These calculated values have been blurred a little, so none is exact.

Using approximate r²SCAN, we find that the segregation energy at the most favourable site for the Au(S) alloy at 600 K is -0.8 eV.
The approximate r²SCAN result for the segregation energy at the most favourable site of the Pt(Te) alloy at 450 K is about -1.52 eV.
For the segregation energy at the most favourable site for Re in Ag at 500 K, the approximate r²SCAN value is 0.2 eV.
Note on the Ta(vanadium) alloy at 900 K: segregation energy at the most favourable site with approximate r²SCAN is -0.38 eV.
In approximate r²SCAN, the segregation energy at the most favourable site associated with the Al(Sc) alloy at 600 K is -0.7 eV.
Approximate r²SCAN puts the segregation energy at the most favourable site for the Al(Zn) alloy at 850 K at about 0.0 eV.
For the Au(B) alloy at 500 K, approximate r²SCAN gives the segregation energy at the most favourable site as about -0.57 eV.
The approximate r²SCAN value of the segregation energy at the most favourable site for Cd in Pd at 650 K is -0.18 eV.
For the Ti(In) alloy at 750 K, the approximate r²SCAN segregation energy at the most favourable site is -0.38 eV.
Density functional theory with approximate r²SCAN puts the segregation energy at the most favourable site for nitrogen in gold at 650 K at -0.55 eV.
We consider the Ta(Ni) alloy at 700 K, for which the approximate r²SCAN segregation energy at the most favourable site is -1.49 eV.
Checked the approximate r²SCAN segregation energy at the most favourable site for the Pt(F) alloy at 600 K and got about -0.44 eV.
The approximate r²SCAN result for the segregation energy at the most favourable site of the Ti(Mg) alloy at 900 K is -0.35 eV.
Using approximate r²SCAN, we find that the segregation energy at the most favourable site for the Co(Ti) alloy at 650 K is about -0.97 eV.
Note on the Al(P) alloy at 800 K: segregation energy at the most favourable site with approximate r²SCAN is -0.9 eV.
For Na in Mo at 550 K, we find the approximate r²SCAN segregation energy at the most favourable site to be -1.15 eV.
